triclinic C8H12CuN6O6 (P-1) was studied in ML-r2SCAN+rVV10, where its E_coh equals 4.60 eV per atom.
Y6Ge2As3Te (C2/m) was studied in ML-r2SCAN+rVV10, where its E_coh equals 5.33 eV per atom.
Within ML-r2SCAN meta-GGA, hexagonal NiMoN2 (nickel molybdenum nitride) (P-6m2) is found to have an E_coh of 5.29 eV per atom.
tetragonal PNi3Al4 (P4/mmm) was studied in ML-r2SCAN meta-GGA, where its E_coh equals 4.52 eV per atom.
cubic ScPtZnAl intermetallic (F-43m) was studied in ML-r2SCAN meta-GGA, where its E_coh equals 4.55 eV per atom.
cubic Gd3ZrN (gadolinium zirconium nitride) (Pm-3m) was studied in ML-r2SCAN meta-GGA, where its E_coh equals 5.14 eV per atom.
orthorhombic Sr2In2O7 (strontium indium oxide) (Imma) was studied in ML-r2SCAN+rVV10, where its E_coh equals 4.65 eV per atom.
Within ML-r2SCAN meta-GGA, trigonal O2W3Cr4 (P-3m1) is found to have an E_coh of 5.42 eV per atom.
tetragonal Sr3ZrPd12 intermetallic (P-4) was studied in ML-r2SCAN meta-GGA, where its E_coh equals 4.28 eV per atom.
monoclinic Na4P2Se6 (C2/m) was studied in ML-r2SCAN+rVV10, where its E_coh equals 3.14 eV per atom.
Within ML-r2SCAN meta-GGA, monoclinic Ba2Pd6ZnAl intermetallic (C2/m) is found to have an E_coh of 4.01 eV per atom.
C8H4Br3N (P21/c) was studied in ML-r2SCAN meta-GGA, where its E_coh equals 4.87 eV per atom.
hexagonal Ti3Cu4Ge2 (titanium copper germanide) (P-62m) was studied in ML-r2SCAN meta-GGA, where its E_coh equals 4.54 eV per atom.
Within ML-r2SCAN meta-GGA, trigonal Zr3Mn2Ge4 (zirconium manganese germanide) (P312) is found to have an E_coh of 4.95 eV per atom.
orthorhombic Ca3Ga2N4 (calcium gallium nitride) (Pcca) was studied in ML-r2SCAN meta-GGA, where its E_coh equals 4.36 eV per atom.
Within ML-r2SCAN+rVV10, tetragonal SrLu2O2 (strontium lutetium oxide) (I4/mmm) is found to have an E_coh of 5.93 eV per atom.
hexagonal Ba4Pt2CuZn intermetallic (P-6m2) was studied in ML-r2SCAN+rVV10, where its E_coh equals 3.86 eV per atom.
Within ML-r2SCAN meta-GGA, tetragonal Sc24Mn3In3Ir2 intermetallic (P4/mmm) is found to have an E_coh of 4.26 eV per atom.
monoclinic Gd2Mo3O12 (gadolinium molybdenum oxide) (C2/c) was studied in ML-r2SCAN meta-GGA, where its E_coh equals 6.17 eV per atom.
orthorhombic SnAs2O6 (Pbcn) was studied in ML-r2SCAN meta-GGA, where its E_coh equals 4.29 eV per atom.
Within ML-r2SCAN+rVV10, monoclinic Mn2HfTe4 (manganese hafnium telluride) (C2/m) is found to have an E_coh of 4.08 eV per atom.
rhombohedral La4PtSTe2 (R-3m) was studied in ML-r2SCAN meta-GGA, where its E_coh equals 5.48 eV per atom.
orthorhombic Gd2CuGe (gadolinium copper germanide) (Amm2) was studied in ML-r2SCAN meta-GGA, where its E_coh equals 4.54 eV per atom.
Within ML-r2SCAN+rVV10, rhombohedral RbTlAl2Cl8 (rubidium thallium aluminum chloride) (R-3) is found to have an E_coh of 3.68 eV per atom.
Pd3Sn2Bi (P6mm) was studied in ML-r2SCAN meta-GGA, where its E_coh equals 3.94 eV per atom.
Within ML-r2SCAN meta-GGA, monoclinic SiPS (C2/m) is found to have an E_coh of 4.08 eV per atom.
monoclinic UMnGe (uranium manganese germanide) (C2/m) was studied in ML-r2SCAN meta-GGA, where its E_coh equals 4.49 eV per atom.
Within ML-r2SCAN meta-GGA, monoclinic Sr2ScZrP4 (strontium scandium zirconium phosphide) (P2/m) is found to have an E_coh of 4.73 eV per atom.
orthorhombic Ba2Ir2GaSi (barium iridium gallium silicide) (Amm2) was studied in ML-r2SCAN+rVV10, where its E_coh equals 5.24 eV per atom.
Within ML-r2SCAN+rVV10, La8Dy4Ti4As2S3 (R3m) is found to have an E_coh of 5.16 eV per atom.
Within ML-r2SCAN+rVV10, rhombohedral Hf6Tl intermetallic (R-3) is found to have an E_coh of 5.99 eV per atom.
K2MgCl3F (Immm) was studied in ML-r2SCAN meta-GGA, where its E_coh equals 3.68 eV per atom.